{"formula": "ZrTe2/ML SnS", "xc": "ML-r2SCAN+rVV10", "work of separation without relaxation [J/m^2]": 0.31}